Surrogate-model predictions (not first-principles results):

CaMn2O2(AsO4)2 (Fddd) | ML-r2SCAN+U | stiffness coefficient c11 240 GPa
ScHf2 (C2/c) | ML-r2SCAN | stiffness coefficient c11 169 GPa
PtGaO2 (P6_3/mmc) | ML-r2SCAN | stiffness coefficient c11 350 GPa
Pr2Ni5B4 (C2/m) | ML-r2SCAN | stiffness coefficient c11 269 GPa
Ag4SnF2 (P3m1) | ML-r2SCAN | stiffness coefficient c11 113 GPa
Hf2ZrZnFe10Pd6 (P-1) | ML-r2SCAN | stiffness coefficient c11 237 GPa
Sr3HoMg11Sc2In (R-3m) | ML-r2SCAN | stiffness coefficient c11 66 GPa
ZnCd2Sb2S6 (Pnma) | ML-r2SCAN | stiffness coefficient c11 59 GPa
VReN (P4/nmm) | ML-r2SCAN | stiffness coefficient c11 586 GPa
Sr2DyCrO6 (P2_1/c) | ML-r2SCAN+U | stiffness coefficient c11 234 GPa
MgCoGa4Zn2 (R-3m) | ML-r2SCAN | stiffness coefficient c11 137 GPa
RuPdZnGa (P4mm) | ML-r2SCAN | stiffness coefficient c11 281 GPa
Zr8PtAuC5 (P-6) | ML-r2SCAN | stiffness coefficient c11 319 GPa
LaMgNi10 (Pmmm) | ML-r2SCAN | stiffness coefficient c11 242 GPa
Bi2NiAsO8 (Cmmm) | ML-r2SCAN+U | stiffness coefficient c11 338 GPa
BaSrCe2S6 (C2/c) | ML-r2SCAN+rVV10 | stiffness coefficient c11 77 GPa